tetragonal In$_{4}$RhSi (space group No. 124) was studied in ML-DFT-r2SCAN, where its root mean square (RMS) electron velocity on the Fermi surface equals 7.47 ×10⁵ m/s. Within ML-DFT-r2SCAN, YZr2O9 (space group P4/mmm) is found to have a root mean square (RMS) electron velocity on the Fermi surface of 1.68 ×10⁵ m/s. Within ML-DFT-r2SCAN, tetragonal PrTiGe (space group No. 139) is found to have a root mean square (RMS) electron velocity on the Fermi surface of 3.39 ×10⁵ m/s. Within ML-DFT-r2SCAN, tetragonal BaRh$_{4}$Sn$_{6}$ (space group No. 121) is found to have a root mean square (RMS) electron velocity on the Fermi surface of 4.63 ×10⁵ m/s. Within ML-DFT-r2SCAN, Li2ZnGe (space group Cmcm) is found to have a root mean square (RMS) electron velocity on the Fermi surface of 6.21 ×10⁵ m/s. Within ML-DFT-r2SCAN, RuMoCa6 (space group P4/mmm) is found to have a root mean square (RMS) electron velocity on the Fermi surface of 3.28 ×10⁵ m/s. Within ML-DFT-r2SCAN, orthorhombic Cr$_{2}$Pd$_{9}$Cu (space group No. 47) is found to have a root mean square (RMS) electron velocity on the Fermi surface of 2.25 ×10⁵ m/s. monoclinic Sr$_{9}$Ti$_{4}$In$_{6}$Si$_{6}$P$_{4}$Rh$_{6}$ (space group No. 12) was studied in ML-DFT-r2SCAN, where its root mean square (RMS) electron velocity on the Fermi surface equals 3.17 ×10⁵ m/s.